Machine-learning estimates, not calculations

{"formula": "film of face-centered cubic Pd (100) on B1 HoS (100)", "xc": "ML-r2SCAN+rVV10", "work of separation per unit area [J/m2]": 2.91}
{"formula": "film of monoclinic CuAl (001) on monoclinic Ni₃Sn₄ (001)", "xc": "ML-r2SCAN+rVV10", "work of separation per unit area [J/m2]": 2.94}